Crystal & Space group & Theory & Universal elastic anisotropy index \\
\hline
CaAu$_4$Ge$_2$ & C2/m, no. 12 & ML-r2SCAN & 1.80 \\
Y$_5$Ni$_2$In$_4$ & Pbam, no. 55 & ML-r2SCAN & 0.41 \\
Cs$_2$Ti(BrO$_3$)$_6$ & R$\bar{3}$, no. 148 & ML-r2SCAN & 0.46 \\
CdSe & P63/mmc & ML-r2SCAN & 0.29 \\